Formula  Space group  Functional  Remark  Result
Nb₃P(110) surface  Pm3̄n, no. 223  ML-r²SCAN  -  fluorine adsorption energy calculated with the r²SCAN functional -2.51 eV
AuS₂Sc  P3₁, no. 144  ML-r²SCAN  -  static dielectric constant κ 17.8
BiLuO₃/La₀.₅Bi₀.₅In₀.₅Y₀.₅O₃ interface, strained to BaZrO₃ (001)  -  an ML model of a dielectric-dependent hybrid + spin-orbit coupling  this method failed a lab check  conduction band lineup (second layer measured from the first layer) 0.38 eV
a-Hf₀.₉₄Al₀.₀₆O₁.₂N₀.₅₁  -  ML-r²SCAN  a learned potential made the glass  static relative permittivity εr 22.3